Surrogate-model predictions

compound, symmetry, system, method, result
silicon, -, complex of antimony in place of one silicon atom and a Ti_Si substitution, ML-HSE06, binding energy evaluated at the conduction band's bottom 0.18 eV
2H-AlN, -, V_Al-Na_i pair, surrogate HSE06, binding energy for v_Al(-1) + Na_i(+1) → v_Al–Na_i(0) 2.31 eV
anatase TiO2, I41/amd, nearest-neighbor pair of Sn on the Ti site and Re replacing a Ti atom, ML-predicted HSE06, complex binding energy for total charge +2 0.01 eV
alpha-SnO, P4/nmm, Ba_Sn-Mn_i complex, ML-estimated HSE06, binding energy (positive if they attract) (Ba_Sn(0) + Mn_i(+2) → Ba_Sn–Mn_i(+2)) 0.05 eV
2H-WS2, P63/mmc, B_W-Zn_W complex, ML-estimated HSE06, binding energy (positive if they attract) (B_W(-1) + Zn_W(-2) → B_W–Zn_W(-3)) -0.36 eV
Si2N2O, Cmc21, "Al on Si's site next to interstitial vanadium (V, which isn't a vacancy)", surrogate HSE06 hybrid DFT, binding energy (positive if they attract) (Al_Si(-1) + vanadium_i(+1) → Al_Si–vanadium_i(0)) 1.11 eV
c-BN, -, C_i interstitial paired with a Ni_i interstitial, ML-predicted HSE06, binding energy (positive if they attract) (C_i(0) + Ni_i(+1) → C_i–Ni_i(+1)) 1.84 eV
MgO, Fm-3m, "Al on Mg's site next to interstitial vanadium (V, which isn't a vacancy)", estimated hybrid DFT (HSE06), "complex binding energy ((Al_Mg–vanadiumᵢ)⁺² from Al_Mg⁺¹ + vanadiumᵢ⁺¹, positive if bound) -0.13 eV"
bixbyite In2O3, -, nearest-neighbour configuration of one O atom in an interstitial position and interstitial Cl, estimated HSE06, "energy lowering upon pairing, Cl_i(+1) + O_i(+1) → Cl_i–O_i(+2) -0.16 eV"
HfZrO4, Pc, "tungsten substituting for hafnium paired with a C_i interstitial, an ordered alloy", estimated HSE06, neutral complex dissociation energy 1.52 eV
theta-Al2O3, -, first-neighbour pair formed by Na occupying one Al site and the Hf-on-Al substitution, estimated HSE06, association energy for Hf_Al(+1) + Na_Al(-2) → Hf_Al–Na_Al(-1) 1.21 eV
monoclinic HfO2, -, nearest-neighbour pair of La on the Hf sublattice and K at an interstitial site, surrogate HSE06, association energy for La_Hf(-1) + K_i(+1) → La_Hf–K_i(0) 0.39 eV
zinc-blende CdTe, -, La on the Cd site next to Ti in place of one Cd atom, estimated HSE06, binding energy for La_Cd(+1) + Ti_Cd(+2) → La_Cd–Ti_Cd(+3) -0.44 eV
C, Fd-3m, nearest-neighbor pair of a K_i interstitial and Au at a C site, ML-HSE06, "complex binding energy, Au_C(0) + K_i(+1) → Au_C–K_i(+1) 1.62 eV"
monoclinic ZrO2, -, one Li atom in an interstitial position and Li at an interstitial site on neighbouring sites, estimated HSE06, "complex binding energy, Li_i(+1) + Li_i(+1) → Li_i–Li_i(+2) -0.02 eV"
"crystalline InGaZnO4, with Ga and Zn ordered in rows", -, nearest-neighbour pair of the Hf-on-Ga substitution and Be at a site normally held by Zn, surrogate HSE06, binding energy of the +2 complex -0.13 eV
Cu2O, Pn-3m, Sn at a site normally held by Cu and one Y atom in place of a host Cu atom on neighbouring sites, ML-estimated HSE06, stabilization energy of the pair in Sn_Cu(+1) + Y_Cu(+1) → Sn_Cu–Y_Cu(+2) -0.16 eV
bixbyite Sc2O3, -, single C atom replacing O directly beside Ca at a site normally held by Sc, ML-predicted HSE06, binding energy (positive if they attract) (Fermi level at mid-gap) 1.35 eV
alpha-quartz SiO2, P3221, B on Si's site next to interstitial Fe, estimated HSE06, "energy lowering upon pairing, B_Si(-1) + Fe_i(0) → B_Si–Fe_i(-1) 0.31 eV"
wurtzite GaN, P63mc, nearest-neighbor pair of a K interstitial and a vacancy on the Ga site, ML-estimated HSE06, charge-conserving binding energy for v_Ga(-3) + K_i(+1) → v_Ga–K_i(-2) 3.15 eV
diamond-cubic Ge, Fd-3m, In on the Ge site paired with O substituting for Ge, surrogate HSE06, pair binding energy (In_Ge(-1) + O_Ge(0) → In_Ge–O_Ge(-1)) 1.18 eV
wurtzite BeO, -, C on O's site next to Si on Be's site, estimated HSE06, binding energy of the -2 complex 1.74 eV
β-Ga2O3, C2/m, substitutional lutetium on the gallium sublattice next to substitutional magnesium on the gallium sublattice, ML-HSE06, binding energy at E_F = mid-gap 0.04 eV
zinc-blende SiGe, -, "substitutional Ga on the Ge site paired with the N-on-Si substitution at nearest-neighbour distance, an ordered alloy", ML-predicted HSE06, energy released by the reaction Ga_Ge(-1) + N_Si(+1) → Ga_Ge–N_Si(0) 0.94 eV